Neural-network predictions for materials that may not exist (not calculations)

- film of Ti<sub>2</sub>GaC (0001) [P6<sub>3</sub>/mmc] on copper (110) [Fm-3m], fit 3: ML-r²SCAN+rVV10 contact potential difference (CPD) 0.24 eV